K₂Mn₃Te₄ [Ibam]
functional: ML-r2SCAN+rVV10
shear sound velocity: 1.59 km s⁻¹

Sr₆RhPt [R3̄]
functional: ML-r²SCAN
shear sound velocity: 1.69 km s⁻¹

Hf₂AsTe₂ [R3̄m]
functional: ML-r2SCAN+rVV10
shear sound velocity: 1.81 km s⁻¹

Ca₃BiRhO₆ [R3̄c]
functional: ML-r²SCAN
shear sound velocity: 2.84 km s⁻¹

Sc₆Al₂N [Fm3̄m]
functional: ML-r²SCAN
shear sound velocity: 4.05 km s⁻¹

Ga₃Co₆PdPt₆ [C2/m]
functional: ML-r²SCAN
shear sound velocity: 2.28 km s⁻¹

Sc₄AlPTe₂ [P2/m]
functional: ML-r²SCAN
shear sound velocity: 3.07 km s⁻¹

Ba₂Ni₄In₃Sn [P4̄m2]
functional: ML-r²SCAN
shear sound velocity: 1.54 km s⁻¹

Sr5ZrRh4 [P4/mmm]
functional: ML-r²SCAN
shear sound velocity: 1.81 km s⁻¹

Na₂Li₄Hf₃Mn₃S₁₂ [P1̄]
functional: ML-r²SCAN
shear sound velocity: 2.66 km s⁻¹

Y₂CoPt [Pmc2₁]
functional: ML-r²SCAN
shear sound velocity: 1.94 km s⁻¹

(Sn₂H₆OU)(SnHCl₃) [Cc]
functional: ML-r2SCAN+rVV10
shear sound velocity: 1.34 km s⁻¹